If I recall correctly, Al4Cu3Ag6F24 has an ML-estimated highest zone-center phonon frequency of 666 wavenumbers.